Surrogate-model predictions

Compound  Theory  W_sep [J/m^2]
hexagonal Nb₂GaC (0001)/cubic Fe₄N (111)  ML-estimated r2SCAN+rVV10  5.2
orthorhombic FeB (110)/tetragonal V₅Si₃ (100)  ML-estimated r2SCAN+rVV10  4.7